## YScO3/CaTiO3 on PrScO3(001)
an ML model of a dielectric-dependent hybrid + SOC results
remark: this method failed a lab check
valence band discontinuity ΔEv (positive if higher in the first layer): -0.1 eV

## La0.5Bi0.5Al0.75Sc0.25O3/Ba0.5Pb0.5SnO3 on NaTa0.5Nb0.5O3(001)
an ML model of a dielectric-dependent hybrid + SOC results
remark: this method failed a lab check
valence band discontinuity ΔEv (positive if higher in the first layer): 0.2 eV

## β-AlGaO3/β-Al0.5In0.25Ga1.25O3, pseudomorphic on β-Al0.75Ga1.25O3(001)
an ML model of a dielectric-dependent hybrid + SOC results
remark: this method failed a lab check
valence band discontinuity ΔEv (positive if higher in the first layer): -0.2 eV

## LaAl0.25Ga0.75O3/Ba0.5Ca0.5TiO3 on LSAT(001)
an ML model of a dielectric-dependent hybrid + SOC results
remark: this method failed a lab check
valence band discontinuity ΔEv (positive if higher in the first layer): -0.2 eV

## PbGe0.75Zr0.25O3/LaAlO3, pseudomorphic on La0.5Y0.5ScO3(001)
an ML model of a dielectric-dependent hybrid + SOC results
remark: this method failed a lab check
valence band discontinuity ΔEv (positive if higher in the first layer): 0.7 eV

## NaNbO3/Ba0.5Sr0.5TiO3 on NaTa0.75Nb0.25O3(001)
an ML model of a dielectric-dependent hybrid + SOC results
remark: this method failed a lab check
valence band discontinuity ΔEv (positive if higher in the first layer): -0.5 eV

## β-Al0.75In0.5Ga0.75O3/β-Ga1.5In0.5O3, pseudomorphic on β-Al0.75Ga1.25O3(001)
an ML model of a dielectric-dependent hybrid + SOC results
remark: this method failed a lab check
valence band discontinuity ΔEv (positive if higher in the first layer): 0.0 eV

## β-Ga2O3/β-Al1.25In0.5Ga0.25O3, pseudomorphic on β-AlIn0.25Ga0.75O3(−201)
an ML model of a dielectric-dependent hybrid + SOC results
remark: this method failed a lab check
valence band discontinuity ΔEv (positive if higher in the first layer): -0.1 eV

## KNbO3/Ag0.5Na0.5TaO3, pseudomorphic on GdScO3(001)
an ML model of a dielectric-dependent hybrid + SOC results
remark: this method failed a lab check
valence band discontinuity ΔEv (positive if higher in the first layer): -0.3 eV

## β-Ga2O3/β-Al1.25In0.5Ga0.25O3, pseudomorphic on β-Al0.5Ga1.5O3(010)
an ML model of a dielectric-dependent hybrid + SOC results
remark: this method failed a lab check
valence band discontinuity ΔEv (positive if higher in the first layer): 0.1 eV

## La0.5Bi0.5Al0.25Sc0.75O3/LaGa0.75Al0.25O3, pseudomorphic on BaSn0.5Ge0.5O3(001)
an ML model of a dielectric-dependent hybrid + SOC results
remark: this method failed a lab check
valence band discontinuity ΔEv (positive if higher in the first layer): 0.7 eV

## β-Ga1.75In0.25O3/β-Al0.25In0.25Ga1.5O3, pseudomorphic on β-Al0.5In0.25Ga1.25O3(−201)
an ML model of a dielectric-dependent hybrid + SOC results
remark: this method failed a lab check
valence band discontinuity ΔEv (positive if higher in the first layer): 0.0 eV

## PbTi0.25Hf0.75O3/CaSnO3, pseudomorphic on KTaO3(001)
an ML model of a dielectric-dependent hybrid + SOC results
remark: this method failed a lab check
valence band discontinuity ΔEv (positive if higher in the first layer): 1.7 eV

## La0.5Bi0.5Al0.25Sc0.75O3/CaTi0.5Hf0.5O3, pseudomorphic on Ba0.5Ca0.5TiO3(001)
an ML model of a dielectric-dependent hybrid + SOC results
remark: this method failed a lab check
valence band discontinuity ΔEv (positive if higher in the first layer): 1.2 eV

## β-Al0.75In0.25GaO3/β-Al0.5In0.5GaO3 on β-Al1.25Ga0.75O3(010)
an ML model of a dielectric-dependent hybrid + SOC results
remark: this method failed a lab check
valence band discontinuity ΔEv (positive if higher in the first layer): -0.2 eV

## Ba0.5Ca0.5Zr0.25Sn0.75O3/PbTi0.5Zr0.5O3, pseudomorphic on BaZr0.5Sn0.5O3(001)
an ML model of a dielectric-dependent hybrid + SOC results
remark: this method failed a lab check
valence band discontinuity ΔEv (positive if higher in the first layer): -1.4 eV

## LaScO3/SrSnO3 on SrTiO3(001)
an ML model of a dielectric-dependent hybrid + SOC results
remark: this method failed a lab check
valence band discontinuity ΔEv (positive if higher in the first layer): 0.8 eV

## YInO3/SrZrO3 on SrTiO3(001)
an ML model of a dielectric-dependent hybrid + SOC results
remark: this method failed a lab check
valence band discontinuity ΔEv (positive if higher in the first layer): 0.7 eV

## NaSbO3/LaAlO3, pseudomorphic on BiAl0.25Sc0.75O3(001)
an ML model of a dielectric-dependent hybrid + SOC results
remark: this method failed a lab check
valence band discontinuity ΔEv (positive if higher in the first layer): -0.7 eV

## β-Y0.5In0.25Ga1.25O3/β-AlGaO3, pseudomorphic on β-Al0.75In0.25GaO3(010)
an ML model of a dielectric-dependent hybrid + SOC results
remark: this method failed a lab check
valence band discontinuity ΔEv (positive if higher in the first layer): 0.1 eV

## β-In0.25Al0.75GaO3/β-Ga0.5Al1.5O3, pseudomorphic on β-In0.25Ga1.75O3(010)
an ML model of a dielectric-dependent hybrid + SOC results
remark: this method failed a lab check
valence band discontinuity ΔEv (positive if higher in the first layer): 0.1 eV

## LaIn0.75Sc0.25O3/SrHfO3, pseudomorphic on Sr0.5Pb0.5Sn0.25Ti0.75O3(001)
an ML model of a dielectric-dependent hybrid + SOC results
remark: this method failed a lab check
valence band discontinuity ΔEv (positive if higher in the first layer): 0.7 eV

## Sr0.5Pb0.5Sn0.75Ti0.25O3/PbSnO3 on BaSnO3(001)
an ML model of a dielectric-dependent hybrid + SOC results
remark: this method failed a lab check
valence band discontinuity ΔEv (positive if higher in the first layer): 0.1 eV

## CaZr0.5Hf0.5O3/BaTi0.25Ge0.75O3 on GdScO3(001)
an ML model of a dielectric-dependent hybrid + SOC results
remark: this method failed a lab check
valence band discontinuity ΔEv (positive if higher in the first layer): -0.5 eV

## Ba0.5Pb0.5TiO3/PbZr0.5Ge0.5O3 on PbZr0.5Ge0.5O3(001)
an ML model of a dielectric-dependent hybrid + SOC results
remark: this method failed a lab check
valence band discontinuity ΔEv (positive if higher in the first layer): 0.0 eV

## Pb0.5Ca0.5HfO3/LaLu0.25Al0.75O3, pseudomorphic on LaScO3(001)
an ML model of a dielectric-dependent hybrid + SOC results
remark: this method failed a lab check
valence band discontinuity ΔEv (positive if higher in the first layer): 0.8 eV

## Ca0.5Sr0.5TiO3/AgTaO3, pseudomorphic on NdGaO3(001)
an ML model of a dielectric-dependent hybrid + SOC results
remark: this method failed a lab check
valence band discontinuity ΔEv (positive if higher in the first layer): -0.5 eV

## β-Al0.25In0.5Ga1.25O3/β-In0.5Al1.5O3, pseudomorphic on β-Ga2O3(010)
an ML model of a dielectric-dependent hybrid + SOC results
remark: this method failed a lab check
valence band discontinuity ΔEv (positive if higher in the first layer): 0.4 eV

## β-Al0.75In0.25GaO3/β-Al1.5Ga0.5O3 on β-In0.25Ga1.75O3(−201)
an ML model of a dielectric-dependent hybrid + SOC results
remark: this method failed a lab check
valence band discontinuity ΔEv (positive if higher in the first layer): 0.4 eV

## PbHfO3/Sr0.5Ca0.5HfO3 on LSAT(001)
an ML model of a dielectric-dependent hybrid + SOC results
remark: this method failed a lab check
valence band discontinuity ΔEv (positive if higher in the first layer): 1.3 eV

## La0.5Y0.5Al0.5Sc0.5O3/PbSn0.5Ti0.5O3 on KTa0.25Sb0.75O3(001)
an ML model of a dielectric-dependent hybrid + SOC results
remark: this method failed a lab check
valence band discontinuity ΔEv (positive if higher in the first layer): -1.0 eV

## β-In0.5Al1.5O3/β-Al0.5In0.25Ga1.25O3, pseudomorphic on β-AlIn0.25Ga0.75O3(010)
an ML model of a dielectric-dependent hybrid + SOC results
remark: this method failed a lab check
valence band discontinuity ΔEv (positive if higher in the first layer): -0.3 eV